All results below come from a machine-learned surrogate that estimates what the named method would give; none is a calculation or measurement. Some random noise has been added.

For Hf at an interstitial site at an interface site in the amorphous Al2Hf2O7/Si(001) stack (remark: an idealized interface; a learned potential made the glass), surrogate r2SCAN gives the dopant segregation energy (best interface site relative to the semiconductor interior, negative if the interface is preferred) as -2.13 eV.
In surrogate r2SCAN, the energy of segregation (dopant at the optimal interface site minus dopant in the semiconductor) associated with the amorphous TiZrO4/Ge(001) heterointerface hosting an extra Mn atom between lattice sites (remark: an idealized interface; a learned potential made the glass) is -1.6 eV.
We report the surrogate HSE06 pairwise binding energy for the Hf-on-Cd substitution directly beside Cl on the Te sublattice in CdTe (F-43m) (remark: all defects neutral) as 0.4 eV.
Surrogate HSE06 neutral-state binding energy for interstitial Co and the N-on-Si substitution on neighbouring sites in Si (Fd-3m): 1.7 eV.
In this work, the defect binding energy (pair and separate parts all uncharged, positive means bound) for an interstitial Ag atom taken up by a single S vacancy in ZnS (F-43m) at the surrogate HSE06 level is 3.0 eV.
We report the surrogate r2SCAN+rVV10 relaxed film-substrate work of separation for Ir(111) on fluorite-type SrF2(110) with Cl at 3/4 monolayer coverage trapped beneath the film (remark: this method failed a lab check: a work of adhesion's change between two substrates) as 0.5 J/m2.
Q: What is the surrogate r2SCAN bulk-to-interface segregation energy for an interstitial S atom at the interface of amorphous Ga2O3 on Ge(001) (remark: an idealized interface; a learned potential made the glass)? A: about -2.4 eV.
Within surrogate HSE06, the pairwise binding energy for Ge occupying one Sn site immediately neighbouring the V_O defect in SnO2 (remark: all defects neutral) comes to 0.55 eV.
Within the surrogate HSE06 approximation, the pair binding energy (energy of the isolated neutral defects minus that of the neutral pair) for the Ge_Si substitutional defect and Y on the Si sublattice on neighbouring sites in silicon takes the value 0.2 eV.
Result for a film of W(110) on TaN(110) (rock salt structure) with S at a dose of 1.3e15 cm^-2 at the interface (remark: not checked against measurements), surrogate r2SCAN level, interfacial work of separation: 2.56 J/m2.
The predicted bulk-to-interface transfer energy (dopant energy at the best interface site minus that in the semiconductor) for an interstitial N atom at the buried interface of PdGe-covered Si(001) (remark: an idealized interface), using surrogate r2SCAN, is -0.8 eV.
For the vacancy-centred AlMg2V cluster in Ge, we find the surrogate HSE06 total binding energy (energy released on assembling the neutral cluster from isolated neutral defects) to be 2.9 eV.
For an extra Pt atom between lattice sites where Zn meets Si(001) (remark: an idealized interface), the dopant segregation energy (best interface site relative to the semiconductor interior, negative if the interface is preferred) at the surrogate r2SCAN level of theory is -2.3 eV.
This section concerns a layer of Sb(0001) on a substrate of CoSi2(110) (fluorite structure) with H at an areal density of 6.7 nm^-2 sandwiched between them (remark: this method has passed no lab check, and failed one on pairs that react), whose relaxed separation work (lower of the values for leaving the impurity on the film or on the substrate) in surrogate r2SCAN+rVV10 is 0.9 J/m2.
Within the surrogate HSE06 approximation, the complex binding energy (sum of the two neutral formation energies minus that of the neutral pair) for the 1NN complex of Sn on the N sublattice with one Fe atom in place of a host Si atom in orthorhombic Si2N2O takes the value 4.05 eV.
Applied to Ba at a site normally held by Ge in the first coordination shell of one Sb atom in place of a host Ge atom in SiGe, ordered as zinc blende (the real alloy is random), surrogate HSE06 gives the neutral-pair binding energy as about 1.74 eV.
Surrogate r2SCAN | NiSi2 on Ge(111) with a single Ni interstitial at the interface (remark: an idealized interface) | interfacial dopant segregation energy | -1.3 eV
